Approximate values from a learned model for real and hypothetical materials (not first-principles results):

Hg18GeS20 in #111 by ML-r2SCAN with spin–orbit coupling -> spin-splitting parameter α of the conduction band 0.182 eV Å
potassium rubidium lithium arsenide (KRb3Li2As2) in #6 by ML-r2SCAN with spin–orbit coupling -> spin-splitting parameter α of the conduction band 0.084 eV Å